Surrogate-model predictions

## θ-Al$_2$O$_3$ (C2/m), Zr replacing Al adjacent to Mg replacing Al
estimated HSE06 results
remark: shallow levels aren't counted
acceptor level (-/0) above E$_v$: 5.87 eV

## La$_2$O$_3$ (P$\bar{3}$m1), interstitial Sn diffusion, hexagonal, +2 charge state
ML-r2SCAN results
migration barrier: 1.17 eV

## wurtzite GaN (P63mc), Ba on Ga's site next to interstitial Li
estimated HSE06 results
pairing energy for p-type limit, E$_F$ = E$_v$ (energy released on pairing): -0.13 eV

## monoclinic HfO$_2$ (P2$_1$/c), As replacing O adjacent to Al replacing Hf
ML-estimated HSE06 results
pairing energy for neutral defects (energy released on pairing): 3.32 eV

## monoclinic ZrO$_2$, N interstitial defect adjacent to S replacing O
estimated HSE06 results
pairing energy for Fermi level at the host's own trapped hole's level (energy released on pairing): -2.1 eV

## SiO$_2$ (P3$_2$21), interstitial Ga diffusion, α-quartz, -1 charge state
ML-r2SCAN results
migration barrier: 0.81 eV

## HfSiO4 (I41/amd), Fe on Hf's site next to Si on Hf's site
ML-HSE06 results
remark: shallow levels aren't counted
triple acceptor level (3-/2-) below E$_c$: 1.52 eV

## anatase TiO2 (I41/amd), Mg on Ti's site next to interstitial Be
ML-estimated HSE06 results
pairing energy for Fermi level at the host's own trapped hole's level (energy released on pairing): -0.05 eV